{"compound": "glassy Si0.56N0.39Zr0.05 (density 2.243 g/cm³)", "method": "ML-r2SCAN+rVV10", "remark": "a learned potential made the glass", "formation energy relative to the pure elements [eV atom⁻¹]": -0.6}
{"compound": "amorphous Ba79Ga21 oxide", "method": "ML-r2SCAN+rVV10", "remark": "a learned potential made the glass", "formation energy relative to the pure elements [eV atom⁻¹]": -2.7}